Estimated by a model fitted to DFT

## monoclinic HfO2 (P21/c), Re on Hf's site next to interstitial Co
ML-estimated HSE06 results
reaction energy gain for Re_Hf(-2) + Co_i(-1) → Re_Hf–Co_i(-3): 0.83 eV

## β-Ga2O3, Se_O-Sr_Ga pair
ML-HSE06 results
binding energy for Se_O(+2) + Sr_Ga(-1) → Se_O–Sr_Ga(+1): 1.17 eV

## 4H-SiC, Cl on C's site next to Ta on C's site
surrogate HSE06 results
binding energy at E_F = mid-gap: -0.55 eV

## bixbyite Y2O3, one Fe atom in an interstitial position in the first coordination shell of Mo on the Y sublattice
estimated HSE06 results
pair binding energy at total charge +4: -0.69 eV

## zinc-blende GaAs (F-43m), 1NN complex of one Ta atom in place of a host Ga atom with Ca occupying one Ga site
estimated HSE06 results
binding energy (positive if they attract) (Ca_Ga(-1) + Ta_Ga(+2) → Ca_Ga–Ta_Ga(+1)): 0.61 eV

## alpha-SnO (P4/nmm), C_O-V_Sn pair
ML-estimated HSE06 results
binding energy for all-neutral constituents: 3.05 eV

## monoclinic ZrO2, complex of Ca substituting for Zr and the In_Zr substitutional defect at nearest-neighbour separation
surrogate HSE06 results
binding energy of the complex formed via Ca_Zr(0) + In_Zr(0) → Ca_Zr–In_Zr(0): 0.82 eV

## c-In2O3, Sn on the In sublattice next to Ba on the In sublattice
ML-estimated HSE06 results
charge-conserving binding energy for Ba_In(0) + Sn_In(+1) → Ba_In–Sn_In(+1): 0.28 eV

## diamond cubic Si (Fd-3m), 1NN complex of a single Be atom replacing Si with an extra Cu atom between lattice sites
surrogate HSE06 results
charge-conserving binding energy for Be_Si(-2) + Cu_i(+1) → Be_Si–Cu_i(-1): 1.14 eV

## wurtzite GaN (P63mc), Nb on Ga's site next to interstitial Ga
ML-estimated HSE06 results
charge-conserving binding energy for Nb_Ga(+1) + Ga_i(+1) → Nb_Ga–Ga_i(+2): 0.71 eV

## diamond, nearest-neighbor pair of Sb substituting for C and S substituting for C
ML-HSE06 results
binding energy (positive if they attract) (between neutral defects): 2.86 eV

## β-Si3N4 (P63/m), complex of the V_Si defect and Ta on the Si sublattice at nearest-neighbour separation
surrogate HSE06 results
fixed-charge binding energy (q = -3): 3.59 eV